amorphous (Ta$_2$O$_5$)$_{0.31}$(Y$_2$O$_3$)$_{0.278}$(HfO$_2$)$_{0.413}$
functional: ML-r2SCAN+rVV10
remark: a learned potential made the glass
volumetric mass density: 7.59 g/cc

AgInGeTe4 (space group I-4), Sb on Ge's site
functional: ML-DFT-HSE06
remark: further charges may be stable
ε(0/-) − E$_v$: 0.87 eV

Nb$_2$OsGa$_2$ (space group P4/mnc, tetragonal), (212)-oriented surface
functional: ML-DFT-r2SCAN
work function Φ: 4.37 eV

Er$_3$Zn$_7$Ga$_4$ (space group C2/m, monoclinic), (20$\bar{1}$)-oriented surface
functional: ML-DFT-r2SCAN
specific surface energy: 1.26 J m⁻²

RbGaCl$_4$ (space group Pnma, orthorhombic)
functional: ML-r2SCAN+rVV10
average electron effective mass: 0.56 m0

AlAs(110) [F$\bar{4}$3m]/B$_6$O(10$\bar{1}$1) [R$\bar{3}$m] interface
functional: ML-r2SCAN+rVV10
remark: this method failed a lab check
separation work: 2.35 J m⁻²

K$_3$Ca$_3$MgGeSb$_5$ (space group Pmm2, orthorhombic), neutral vacant Ca site, Ca-rich conditions
functional: ML-DFT-r2SCAN
ΔE$_f$: 3.76 eV

P-3m1 PdTe2(0001) on Cmcm CaPdS2(110)
functional: ML-r2SCAN+rVV10 with HSE06 band edges
remark: this method failed a lab check
Schottky barrier height for electrons: 0.51 eV

CsBO$_2$ (space group R$\bar{3}$c, rhombohedral)
functional: ML-DFT-HSE06
predicted electronic band gap: 5.52 eV

amorphous Sn$_{31}$Sb$_{13}$Se$_{36}$S$_{20}$ (at.%)
functional: ML-r2SCAN+rVV10
remark: a learned potential made the glass
volumetric mass density: 5.04 g/cc

In$_{0.75}$Al$_{0.25}$As$_{0.9375}$Sb$_{0.0625}$/In$_{0.3125}$Al$_{0.6875}$As$_{0.75}$Sb$_{0.25}$, strained to GaSb (001)
functional: ML-HSE06 with spin–orbit coupling
remark: this method failed a lab check
E$_c$(In$_{0.3125}$Al$_{0.6875}$As$_{0.75}$Sb$_{0.25}$) - E$_c$(In$_{0.75}$Al$_{0.25}$As$_{0.9375}$Sb$_{0.0625}$): 0.61 eV

Hf3C2O (space group P-3m1)
functional: ML-DFT-r2SCAN
electrical resistivity at 300 K: 19.7 μΩ·cm

amorphous Fe85Ti15 oxide
functional: ML-r2SCAN with HSE06's shift
remark: a learned potential made the glass; this method failed a lab check
predicted optical gap E$_{opt}$ from Tauc extrapolation: 3.87 eV

TaZnAgSn2Te4S3 (space group P-1)
functional: ML-r2SCAN+rVV10
formation energy per atom: -0.44 eV per atom

monolayer MoTe2 on Mo(110)
functional: ML-r2SCAN+rVV10 with HSE06 band edges
remark: this method failed a lab check
Schottky barrier height for electrons: 0.65 eV

Zn$_{0.4375}$Cd$_{0.5}$Mg$_{0.0625}$S$_{0.125}$Te$_{0.875}$/AlAsSb (Sb fraction 0.9375), strained to AlP (001)
functional: ML-HSE06 with spin–orbit coupling
remark: this method failed a lab check
E$_c$(AlAs$_{0.0625}$Sb$_{0.9375}$) - E$_c$(Zn$_{0.4375}$Cd$_{0.5}$Mg$_{0.0625}$S$_{0.125}$Te$_{0.875}$): -0.04 eV